ML estimates for possibly hypothetical materials (not calculations):

Within ML-r2SCAN+rVV10, LiTl2KSe4 (I-4) (at 300 K) is found to have a median lifetime (heat carriers) of 10.6 ps.
Mg3Ni2Pd4 (P-3m1) was studied in ML-r2SCAN meta-GGA, where its interband ε2 (3 eV) equals 9.5.
Sr$_2$Al$_2$Ga$_2$NiPd (R$\bar{3}$m) was studied in ML-r2SCAN meta-GGA, where its rms Fermi velocity equals 6.17 ×10⁵ m/s.
ordered ZnTe$_{0.75}$S$_{0.25}$ (Pmn2$_1$) was studied in ML-r2SCAN+rVV10 and r2SCAN, where its largest shear thickness coupling k2 equals 0.0 %.